In place of calculations or measurements, all entries below give a machine-learned model's estimate of what the named method would yield. Some random noise has been added.

Next is Hf at an interstitial site in the interfacial region of V (bcc)/Ge(001) (remark: an idealized interface), where surrogate DFT-r2SCAN puts the segregation energy (energy change on moving the dopant from inside the semiconductor to its most stable interface site) at about -3.3 eV.
According to surrogate DFT-r2SCAN, the interfacial segregation energy (energy at the preferred interface site, taking the semiconductor interior as zero) for one Fe atom in an interstitial position in the interfacial region of VRh/Si(001) (remark: an idealized interface) equals about -2.50 eV.
Density functional theory with surrogate DFT-r2SCAN puts the best-site segregation energy (interface minus semiconductor interior) for the Sb-on-Si substitution sitting between the Mg film and the Si(001) surface (remark: an idealized interface) at about -0.8 eV.
The value we adopt for the surrogate DFT-r2SCAN segregation energy (minimum dopant energy over interface sites minus its energy within the semiconductor) of vanadium at an interstitial site sitting between the PtGe₂ film and the Ge(001) surface (remark: an idealized interface) is -3.13 eV.
The surrogate DFT-r2SCAN value of the dopant segregation energy for a single B atom replacing Si where Bi meets Si(001) (remark: an idealized interface) is -0.5 eV.
The surrogate DFT-r2SCAN result for the interface segregation energy of substitutional Sn on the Si site at the buried interface of TaB-covered SiGe(110) (remark: an idealized interface) is -0.2 eV.
Method: surrogate DFT-r2SCAN; property: best-site segregation energy; structure: substitutional P at the buried interface of a-Si₀.₇Ge₀.₃O₂-covered Si(001) (remark: an idealized interface; a learned potential made the glass); value: about -0.5 eV.
In the surrogate DFT-r2SCAN description of an interstitial Li atom at the Si(111) face beneath a layer of Nb₃Ge (remark: an idealized interface), the bulk-to-interface transfer energy (dopant energy at the best interface site minus that in the semiconductor) is -0.9 eV.
Surrogate DFT-r2SCAN puts the dopant segregation energy (best interface site relative to the semiconductor interior, negative if the interface is preferred) for a single In atom replacing Ge placed at the Zr₂Si-on-Ge(001) interface (remark: an idealized interface) at -1.10 eV.
For Al on a host lattice site at the boundary between Ge(001) and a film of Ru (remark: an idealized interface), the dopant segregation energy at the surrogate DFT-r2SCAN level of theory is -1.6 eV.
The surrogate DFT-r2SCAN interface segregation energy (referenced to the dopant inside the semiconductor, negative if the best interface site attracts it) for one Pd atom in an interstitial position at the plane of contact between Mo₃Ga and Si(111) (remark: an idealized interface) is -1.7 eV.
Surrogate DFT-r2SCAN predicts the best-site segregation energy (interface minus semiconductor interior) for substitutional B on the Si site in the interfacial region of Sb/SiGe(110) (remark: an idealized interface) to be -0.7 eV.
The surrogate DFT-r2SCAN value of the segregation energy per atom (most stable interface position minus a position inside the semiconductor) for the Pd_i defect at the a-Ta₀.₈Zr₀.₂O₂.₄/SiGe₃(001) interface (remark: an idealized interface; a learned potential made the glass) is 0.2 eV.
The surrogate DFT-r2SCAN prediction for the interfacial segregation energy (energy at the preferred interface site, taking the semiconductor interior as zero) of the HfSi (FeB type)/SiGe(001) interface with the Ti_i defect (remark: an idealized interface) is -2.38 eV.
If you need the segregation energy (best interface site versus semiconductor bulk, negative values favour pile-up) for Ti at an interstitial site at the VNi₂/Ge(001) interface (remark: an idealized interface), surrogate DFT-r2SCAN gives -2.4 eV.
The value we adopt for the surrogate DFT-r2SCAN energy of segregation (dopant at the optimal interface site minus dopant in the semiconductor) of an interface between PtGe and Si(001) containing an extra Cu atom between lattice sites (remark: an idealized interface) is -1.3 eV.
